Approximate values from a learned model for possibly hypothetical materials (not first-principles results).

crystal; symmetry; theory; imaginary relative permittivity (2nk) at 633 nm
Ti3Al2Ga; P4/mmm; ML-r2SCAN; 17
NiRu₄Sr₅; P4/mmm; ML-r2SCAN; 11